Predictions of a model fitted to DFT for materials that may not exist (not simulated directly):

C6H20N3O8P (P21) | ML-r2SCAN+rVV10 | hole effective mass 14.3 m_0